# Learned estimates of DFT results for materials that may not exist (not first-principles results)

Rh4SnAs3 (Pm)
functional: ML-r2SCAN meta-GGA
density of states at the Fermi level: 0.405 per eV per atom